Estimates from a network trained on simulations for materials that may not exist.

[ML-r2SCAN] ScIn3 on GaP(001): specific interface energy γi = 0.37 J/m²
[ML-DD-RSH-CAM with spin-orbit coupling] Be4AlHC2O [P63mc]: estimated energy gap = 2.77 eV
[ML-r2SCAN] Ag3CeY2Se6 [P1]: electron effective mass m* = 3.8 m₀
[ML-r2SCAN] Zn2SnGeB4P8 [Pmn21], neutral vacant P site (Va_P), P-rich regime: ΔEf = 2.47 eV